{"compound": "CdSe(10-10) [P63mc]/YInO3(11-20) [P63cm]", "method": "ML-r2SCAN+rVV10", "remark": "this method failed a lab check", "ideal work of separation (W_sep) [J/m^2]": 0.73}
{"compound": "Ti(0001) [P63/mmc]/SnO2(101) [P42/mnm], fit 3", "method": "ML-r2SCAN+rVV10", "remark": "this method failed a lab check", "ideal work of separation (W_sep) [J/m^2]": 6.29}